# Properties predicted by machine learning (not simulated directly)

| crystal | symmetry | functional | daylight transmittance of a 10 nm film [%] |
|---|---|---|---|
| La8CoGe2Ru | C2/c | ML-r2SCAN | 23.1 |